Learned estimates of DFT results for possibly hypothetical materials (not calculations)

We ran ML-r2SCAN on Ba4Sr5 (No. 139) and found that its predicted E_gap is 0.0 eV.
When WP2 on SiGe(001) is calculated with ML-r2SCAN with HSE06 band edges (remark: this method failed a lab check), the electron Schottky barrier is 0.7 eV.
We ran ML-HSE06 + spin-orbit coupling on the InAs1−xSbx (x = 0.125)/In0.75Al0.1875Ga0.0625As interface on a (001) InAs substrate (remark: this method failed a lab check) and found that its hole barrier from InAs0.875Sb0.125 into In0.75Al0.1875Ga0.0625As is 0.2 eV.
When Y2SiO5 (001) (X2 oxyorthosilicate type) with a Ni (001) overlayer is calculated with ML-r2SCAN+rVV10 with HSE06 band edges, the electron Schottky barrier is 3.3 eV.
When the AlxGa1−xSb (x = 0.75)/InAs1−xPx (x = 0.1875) interface on a (110) Al0.1875Ga0.8125Sb substrate is calculated with ML-HSE06 + spin-orbit coupling (remark: this method failed a lab check), the electron barrier from Al0.75Ga0.25Sb into InAs0.8125P0.1875 is -1.4 eV.
When Mn5FeIr6 (No. 65) is calculated with ML-r2SCAN, the plasma frequency is 3.9 eV.
We ran ML-r2SCAN+rVV10 on Fm-3m PbF2(111) on Fm-3m SrO(100) (remark: this method failed a lab check) and found that its separation work is 0.7 J/m².
When NbIr3 on β-Ga2O3(001) is calculated with ML-r2SCAN with HSE06 band edges (remark: this method failed a lab check), the electron Schottky barrier is 0.6 eV.
When the (0 1 0) facet of YTaF8 (No. 4) is calculated with ML-r2SCAN+rVV10, the surface energy is 0.4 J/m².
When Fe(110) on Y2SiO5(001) (X2 oxyorthosilicate structure) is calculated with ML-r2SCAN+rVV10 with HSE06 band edges, the electron Schottky barrier is 2.9 eV.
We ran ML-r2SCAN+rVV10 on hexagonal Mg (10-10)/tetragonal InBi (001), lattice match 2 (remark: this method failed a lab check) and found that its separation work is 0.8 J/m².
When Sc_i in Sc2GeS4 (No. 12) (in the growth limit that most favours this defect) is calculated with ML-r2SCAN+rVV10 with HSE06 band edges (remark: further charges may be stable), the defect formation energy at mid-gap is 1.4 eV.